Estimates, from a fitted model

Each compound, then its ML-estimated band gap [eV]
CsGeBiSe4 1.5
Pb0.78Ti0.22O2 2.1
RbBr0.7I0.3 6.2
Sn0.0522Ge0.8178Mn0.05Sb0.08S 1.5
BaPtO3 (barium platinate) 1.9
In2Te1.21S1.79 1.8
Ba0.1Sr0.9Li4N2 1.7
B0.98Fe0.02Cl3 4.1
In2Te2O7 3.8
Dy2MgSe4 2.5
AgZnInO3 2.4
In0.76Ga0.1As0.9P0.24 0.8
Pb0.4Sn0.39Se0.61Te0.6 0.31
CsHo2I7 3.6
Ge0.91Sn0.09 0.49
hexagonal Bi3DyTeSe9 [P63, no. 173] 0.60